In0.1875Ga0.8125As0.625Sb0.375/In0.75Ga0.25P on In0.125Ga0.875As(001) by ML-HSE06 + SOC (remark: this method failed a lab check) -> hole barrier from the first layer into the second 0.98 eV
amorphous SiNH (atomic ratio Si:N:H = 42:39:19, density 2.117 g/cm³) by ML-r2SCAN (remark: a learned potential made the glass) -> static dielectric constant 6.93
amorphous Hf0.84Mg0.09Si0.07O1.91 by ML-r²SCAN+rVV10 (remark: a learned potential made the glass) -> density 8.66 g/cm³
MnRh5Ti6 [Cmmm, #65] by ML-r2SCAN -> shear modulus 57 GPa
Ag3AlAs8Ge6In2P4(001) slab [Cm, #8] by ML-r2SCAN -> work function 4.73 eV
C2/c BiO2 (111)/Fm-3m Ru (111) stack, coincidence cell 3 by ML-r²SCAN+rVV10 (remark: this method failed a lab check) -> work of separation 3.07 J/m²
junction between KNbO3 and PbSn0.25Ti0.75O3 on a (001) NaTaO3 substrate by an ML model of a dielectric-dependent hybrid + SOC (remark: this method failed a lab check) -> electron barrier from the first layer into the second 0.60 eV
AsCHfSc [P63mc, #186] by ML-LDA -> bulk modulus 159 GPa
Cu2HgS3 [I-4m2, #119] by ML-HSE06 -> formation energy -0.22 eV per atom
Ba32Mg4Zn [C2/m, #12] by ML-r²SCAN+D3 -> shear modulus 5.8 GPa
Ga3KP4Zn [P3m1, #156] by ML-r2SCAN -> hole mass 0.62 m_e
amorphous scandium silicon magnesium oxynitride (Sc0.5Si0.29Mg0.21O1.12N0.28) by ML-r2SCAN (remark: a learned potential made the glass) -> formation energy -2.88 eV/atom
junction between In0.8125Ga0.1875As0.6875P0.3125 and GaAs on a (110) In0.75Al0.25P substrate by ML-HSE06 + SOC (remark: this method failed a lab check) -> electron barrier from the first layer into the second 0.10 eV
La2MgSn2 [P4/mbm], (110) surface by ML-r2SCAN -> surface energy 0.99 J/m²
Bi4La3Mg3 [I-43d, #220], neutral missing Mg atom (v(Mg)), Mg-rich by ML-r²SCAN+rVV10 -> formation energy 0.31 eV
GaRhZn2 [P42/mcm, #132] by ML-r²SCAN+rVV10 -> predicted band gap 0.00 eV
amorphous Ge59Pb41 oxide by ML-r²SCAN+rVV10 (remark: a learned potential made the glass) -> formation energy -1.63 eV/atom
largely disordered PtNi on amorphous HfO2 by ML-r2SCAN (remark: a learned potential made the glass) -> unrelaxed work of separation 1.67 J/m²
Pm-3m NiAl(111) on P63/mmc Re(0001) by ML-r²SCAN+rVV10 (remark: this method failed a lab check) -> work of separation 4.22 J/m²
interface between Au3Zr and ZrO2, with 7 O/nm² at the interface by ML-r2SCAN (remark: a learned potential made the glass; this method failed a lab check) -> effective work function 4.65 eV
amorphous Si0.53Al0.31Sc0.16O1.77 by ML-r2SCAN (remark: a learned potential made the glass) -> formation energy -3.08 eV/atom
FeC2O2S2 (2L) by ML-r²SCAN+rVV10 (remark: this method failed a lab check) -> work of separation 0.209 J/m²
H2SeZn(01-11) slab [P3m1, #156] by ML-r2SCAN -> surface energy 0.17 J/m²
Fm-3m CaO (100) deposited on C2/m Ga2O3 (100) by ML-r²SCAN+rVV10 with HSE06 band edges -> valence offset (film less substrate) 1.17 eV